Output of a DFT surrogate for possibly hypothetical materials:

Within ML-r2SCAN, AgScY [P63/mmc, no. 194] is found to have an ε1 at 633 nm of -3.3.